Approximate values: calculated results with some random noise added.

Approximate r2SCAN predicts the (1+/0) CTL above the VBM for S at a substitutional site (S_Ge) in diamond-cubic germanium to be 0.30 eV.
If you need the (2+/1+) CTL above the VBM for the Zn-vacancy pair (Zn_Al–V_O) in corundum (aluminum(III) oxide), approximate r2SCAN gives 0.3 eV.
The approximate PBE0 data give the (1-/3-) CTL above the VBM for Y on Hf's site next to a vacancy of O in HfO2 (Pca21) as 5.6 eV.
We report the approximate HSE06 (1+/0) CTL above the VBM for the Hf-Hf pair (Hf_Ge–Hf_Ge) in hexagonal germanium(IV) oxide as 0.31 eV.
For interstitial H next to interstitial H in 4H-SiC (P63mc), we find the approximate HSE06 (2+/0) CTL above the VBM to be about 0.6 eV.
We consider the C-Hf pair (C_Si–Hf_Si) in beta-trisilicon tetranitride, for which the approximate r2SCAN (0/1-) CTL above the VBM is about 2.91 eV.
Turning to the Ga-Si pair (Ga_Hf–Si_Hf) in hafnium zirconate (Pc, ordered alloy phase) (remark: some electrons of Ga_Hf–Si_Hf(-3) may be the host's own), the approximate HSE06 (1-/3-) CTL above the VBM amounts to 5.15 eV.
Result for the La-N pair (La_Hf–N_O) in monoclinic hafnium(IV) oxide (remark: La_Hf–N_O(+4) may not be converged; the host may rearrange around La_Hf–N_O(+3); the host may rearrange around La_Hf–N_O(+4)), approximate HSE06 level, (4+/3+) CTL above the VBM: about 0.57 eV.
Property: (2+/1+) CTL above the VBM; system: the Si-Ti pair (Si_Al–Ti_Al) in wurtzite aluminium nitride; approximate r2SCAN value: 2.85 eV.
For a system consisting of La on Al's site next to La on Al's site in alpha-Al2O3 (R-3c), the approximate r2SCAN (1+/0) CTL above the VBM is 0.5 eV.
The approximate HSE06 number for the (2+/1+) CTL above the VBM of the Mg-Nb pair (Mg_Ti–Nb_Ti) in anatase (titanium(IV) oxide) (remark: the host may rearrange around Mg_Ti–Nb_Ti(+2); the host may rearrange around Mg_Ti–Nb_Ti(+1)) is 0.6 eV.
For reference, the approximate r2SCAN (6+/4+) CTL above the VBM for the C-Hf pair (C_O–Hf_Zr) in monoclinic zirconium(IV) oxide (P2_1/c) (remark: C_O–Hf_Zr(+6) may not be converged) is 1.3 eV.
As for a vacancy of O next to a vacancy of Si in ZrSiO4 (I41/amd) (remark: v_O–v_Si can rearrange into a lower defect), the (2-/3-) CTL above the VBM with approximate r2SCAN comes out at about 4.6 eV.
